{"formula": "monoclinic C12H22ClNO4", "sg": "P21, #4", "xc": "ML-r2SCAN+rVV10", "shear modulus [GPa]": 5.7}
{"formula": "amorphous Sr0.49B0.27Si0.24O1.375", "xc": "ML-r2SCAN+rVV10", "remark": "a learned potential made the glass", "density ρ [g/cm3]": 3.62}